| crystal | symmetry | theory | predicted band gap [eV] |
|---|---|---|---|
| orthorhombic Cr2Mo2Te5 | Amm2, No. 38 | ML-r²SCAN+rVV10 | 0.0 |
| skutterudite-type NiSb3 | - | ML-r²SCAN | 0.0 |
| orthorhombic AgMgInS3 | C222, No. 21 | ML-r²SCAN | 1.5 |
| hexagonal HgBe3O4 | P-62c, No. 190 | ML-r²SCAN+rVV10 | 1.5 |
| monoclinic CsC9 | C2/m, No. 12 | ML-r²SCAN | 0.0 |
| orthorhombic PbCuUTe3 | Pnn2, No. 34 | ML-r²SCAN+rVV10 | 0.4 |
| cubic La4GaSe3 | Pm-3m, No. 221 | ML-r²SCAN+rVV10 | 0.0 |
| Cr5Cd4Cu8Ag4Sn15 | P21/m | ML-r²SCAN+rVV10 | 0.0 |